ML-r2SCAN gives Mg3(BO3)(PO4) in Cm an electronic permittivity of 2.60.